Machine-learning estimates, not calculations

Ag(111)/Cu3Ge(100) interface by surrogate r2SCAN+rVV10 → interface separation energy 2.15 J m⁻²
Fe3O4(100)/TbHg(100) interface by surrogate r2SCAN+rVV10 → interface separation energy 3.56 J m⁻²
V2GaC(0001)/InP(111)B interface by surrogate r2SCAN+rVV10 (remark: this method failed a lab check: work of separation) → interface separation energy 3.82 J m⁻²
V3Ge(100)/Nb5Se4(100) interface by surrogate r2SCAN+rVV10 → interface separation energy 2.43 J m⁻²
Cmmm Ta5B6(010) on Fm-3m PrH2(111) by surrogate r2SCAN+rVV10 → interface separation energy 2.98 J m⁻²
Sc(0001)/α-cristobalite-type SiO2(001) by surrogate r2SCAN+rVV10 (remark: this method failed a lab check: a work of adhesion's change between two substrates) → work of interfacial separation per unit area 3.24 J m⁻²
Ca(100)/Co2MnGa(110) interface by surrogate r2SCAN+rVV10 → interface separation energy 2.29 J m⁻²
Ta2C(01-11)/Be(10-11) interface by surrogate r2SCAN+rVV10 → interface separation energy 3.64 J m⁻²
Pmmn Cu3Ge(100) on P42/mnm IrO2(101) by surrogate r2SCAN+rVV10 → interface separation energy 2.46 J m⁻²
Pm-3m VTc(110) on Fm-3m CoSi2(110) by surrogate r2SCAN+rVV10 → interface separation energy 4.72 J m⁻²
Sc2O3(100)/Ca4Bi2O(001) interface by surrogate r2SCAN+rVV10 → interface separation energy 0.92 J m⁻²
P-3m1 Co2AlSi2(0001) on Fm-3m ScSe(100) by surrogate r2SCAN+rVV10 → interface separation energy 1.96 J m⁻²
Na2O(111)/CsO(010) interface by surrogate r2SCAN+rVV10 → interface separation energy 0.3 J m⁻²
Ca(111)/cubic TaN(100) interface by surrogate r2SCAN+rVV10 → interface separation energy 1.46 J m⁻²
PbS(111)/Ar(111) interface by surrogate r2SCAN+rVV10 → interface separation energy 0.13 J m⁻²
Co2AlSi2(01-11)/NbC(100) interface by surrogate r2SCAN+rVV10 → interface separation energy 2.01 J m⁻²
SnO2(101)/K2SiF6(111) interface by surrogate r2SCAN+rVV10 → interface separation energy 0.4 J m⁻²
Pd(001)/SrO-terminated SrTiO3(001) by surrogate r2SCAN+rVV10 (remark: this method failed a lab check: a work of adhesion's change between two substrates) → work of interfacial separation per unit area 1.18 J m⁻²
Yb(111)/YAg(111) interface by surrogate r2SCAN+rVV10 → interface separation energy 1.81 J m⁻²
Cd(0001)/B6O(10-11) interface by surrogate r2SCAN+rVV10 (remark: this method failed a lab check: work of separation) → interface separation energy 1.82 J m⁻²
IrO2(110)/Tl2O(0001) interface by surrogate r2SCAN+rVV10 (remark: this method failed a lab check: work of separation) → interface separation energy 1.04 J m⁻²
YSb(100)/ZnSnSb2(110) interface by surrogate r2SCAN+rVV10 (remark: this method failed a lab check: work of separation) → interface separation energy 0.73 J m⁻²
I4/mmm Mn2Au(103) on C2/m In2Ge2O7(010) by surrogate r2SCAN+rVV10 (remark: this method failed a lab check: work of separation) → interface separation energy 1.87 J m⁻²
P63/mmc Ru(0001) on Fm-3m Co2FeAl(100) by surrogate r2SCAN+rVV10 → interface separation energy 4.67 J m⁻²